Estimates for ideal, clean interfaces

crystal & functional & remark & work of separation W$_{sep}$ [J m⁻²] \\
\hline
Pm-3m ScAl3(110) on R-3m PdCoO2(01-15) & surrogate r²SCAN+rVV10 & - & 3.64 \\
P6/mmm ThNi2(10-10) on F-43m InP(110) & surrogate r²SCAN+rVV10 & this method failed a lab check: work of separation & 3.1 \\
hexagonal tungsten diselenide (0001)/rhombohedral RbErO$_2$(10$\bar{1}$4) stack & surrogate r²SCAN+rVV10 & - & 0.41 \\
cubic niobium(110)/hexagonal lutetium(10$\bar{1}$1) stack & surrogate r²SCAN+rVV10 & - & 3.3 \\
orthorhombic Pd$_7$Se$_4$(110)/rhombohedral LiRhO$_2$(0001) stack & surrogate r²SCAN+rVV10 & this method failed a lab check: work of separation & 0.91 \\
P63/mmc Zr2InN(0001) on R-3m Sb(0001) & surrogate r²SCAN+rVV10 & - & 2 \\
cubic silver(100)/orthorhombic scandium monosilicide (001) stack & surrogate r²SCAN+rVV10 & - & 1.77 \\
tetragonal titanium aluminide (110)/tetragonal zinc aluminum selenide (001) stack & surrogate r²SCAN+rVV10 & this method failed a lab check: work of separation & 1.58 \\
Fm-3m Al(100) on Pnnm CuSe2(010) & surrogate r²SCAN+rVV10 & - & 1.43 \\
P4/nmm Ta2Se(001) on F-43m BN(110) & surrogate r²SCAN+rVV10 & this method failed a lab check: work of separation & 0.43 \\
cubic YNi$_2$(110)/hexagonal Pt$_2$Ge(10$\bar{1}$0) stack & surrogate r²SCAN+rVV10 & - & 3.88 \\
P4/mbm YB4(100) on P63/mmc Ti(10-11) & surrogate r²SCAN+rVV10 & - & 3.55 \\
cubic palladium(100)/tetragonal lead fluorobromide (001) stack & surrogate r²SCAN+rVV10 & this method failed a lab check: work of separation & 0.77 \\
cubic ScPt$_3$(110)/cubic PaIr$_3$(110) stack & surrogate r²SCAN+rVV10 & - & 5.58 \\
hexagonal YCo$_5$(11$\bar{2}$1)/orthorhombic Pd$_3$S(110) stack & surrogate r²SCAN+rVV10 & - & 3.53 \\
hexagonal ruthenium(10$\bar{1}$0)/hexagonal Pt$_2$B(0001) stack & surrogate r²SCAN+rVV10 & - & 4.32 \\
trigonal strontium metaantimonate (11$\bar{2}$0)/cubic germanium(111) stack & surrogate r²SCAN+rVV10 & - & 1.67 \\
cubic SrPd$_2$(100)/cubic magnesium aluminate (100) stack & surrogate r²SCAN+rVV10 & this method failed a lab check: work of separation & 2.12 \\
orthorhombic copper germanium telluride (010)/hexagonal beryllium(0001) stack & surrogate r²SCAN+rVV10 & - & 0.96 \\
cadmium(0001)/PdCoO$_2$(01$\bar{1}$2) stack & surrogate r²SCAN+rVV10 & this method has passed no lab check, and failed one on pairs that react & 1.28 \\
tetragonal AlGaAs$_2$(100) [zincblende (110)]/orthorhombic calcium stannate (001) stack & surrogate r²SCAN+rVV10 & - & 1.99 \\
cubic copper(111)/monoclinic Cu$_6$Sn$_5$(110) stack & surrogate r²SCAN+rVV10 & - & 2.42 \\
cubic TbMg(110)/hexagonal zinc oxide (11$\bar{2}$0) stack & surrogate r²SCAN+rVV10 & this method failed a lab check: work of separation & 2.69 \\
Fm-3m HfB12(100) on Pnma NaMgF3(010) & surrogate r²SCAN+rVV10 & this method failed a lab check: work of separation & 1.11 \\
copper(111)/Hf-ended strontium hafnate (101) stack & surrogate r²SCAN+rVV10 & this method failed a lab check: a work of adhesion's change between two substrates & 1.26 \\
P-4m2 CdZnTe2(100) [zincblende (110)] on Fm-3m KF(100) & surrogate r²SCAN+rVV10 & - & 0.24 \\
tetragonal titanium trialuminide (101)/trigonal aluminum phosphate (10$\bar{1}$0) stack & surrogate r²SCAN+rVV10 & this method failed a lab check: work of separation & 1.09 \\
cubic PdCu$_3$(100)/orthorhombic barium bromide (100) stack & surrogate r²SCAN+rVV10 & this method failed a lab check: work of separation & 0.61 \\
hafnium(0001)/potassium chloride (001) stack & surrogate r²SCAN+rVV10 & this method failed a lab check: a work of adhesion's change between two substrates & 0.53 \\
tetragonal titanium trialuminide (112)/orthorhombic TiP$_2$S$_6$(100) stack & surrogate r²SCAN+rVV10 & this method failed a lab check: work of separation & 1.09 \\
lead(111)/lanthanum gallate (100) stack & surrogate r²SCAN+rVV10 & this method failed a lab check: a work of adhesion's change between two substrates & 0.59 \\
Fm-3m ThSe(100) on P63/mmc CrSb(10-10) & surrogate r²SCAN+rVV10 & - & 1.43 \\